Surrogate-model predictions

At the estimated HSE06 level, the Lu_Hf-Ni_i pair in m-HfO2 shows a binding energy (positive if they attract) (Lu_Hf(-1) + Ni_i(-1) → Lu_Hf–Ni_i(-2)) of 0.04 eV.

At the estimated HSE06 level, an aluminum atom occupying a silicon site next to indium in place of one carbon atom in 3C-SiC shows a E_B (neutral) of 1.79 eV.

At the surrogate HSE06 level, a F interstitial paired with interstitial Li in α-quartz SiO2 (P3221) shows a binding energy with pair and constituents neutral of 6.88 eV.

According to surrogate HSE06, iron at a titanium site paired with a Ti_i interstitial in antiferrodistortive SrTiO3 has a binding energy of the complex formed via Fe_Ti(-2) + Ti_i(+2) → Fe_Ti–Ti_i(0) of 0.78 eV.

At the ML-HSE06 level, C on Al's site next to interstitial Cu in α-Al2O3 (R-3c) shows a charge-conserving binding energy for C_Al(-3) + Cu_i(0) → C_Al–Cu_i(-3) of 4.67 eV.

At the estimated HSE06 level, C on Zr's site next to interstitial N in monoclinic ZrO2 shows a binding energy evaluated at the host's own trapped hole's level of 2.33 eV.

According to ML-estimated HSE06, one Cu atom in place of a host Y atom adjacent to a single O vacancy in bixbyite Y2O3 has a binding energy of the complex formed via Cu_Y(-2) + v_O(+2) → Cu_Y–v_O(0) of 2.46 eV.

According to ML-predicted HSE06, Cl substituting for S with As substituting for Mo as its nearest neighbour in molybdenite (MoS2) (P63/mmc) has a binding energy (attraction positive) for As_Mo(-1) + Cl_S(0) → As_Mo–Cl_S(-1) of 0.49 eV.

At the ML-HSE06 level, an extra, interstitial fluorine atom beside a carbon interstitial in anatase TiO2 shows a neutral complex dissociation energy of 2.85 eV.

According to surrogate HSE06, a nearest-neighbor pair of interstitial copper and an extra, interstitial carbon atom in diamond cubic Si has a charge-conserving binding energy for C_i(-1) + Cu_i(+1) → C_i–Cu_i(0) of 1.38 eV.

At the ML-estimated HSE06 level, the first-neighbour pair formed by interstitial C and Hf substituting for Ga in β-Ga2O3 shows a charge-neutral pair binding energy of 0.21 eV.

At the estimated HSE06 level, the N_C-Cr_i pair in diamond shows a binding energy of the complex formed via N_C(0) + Cr_i(0) → N_C–Cr_i(0) of 3.58 eV.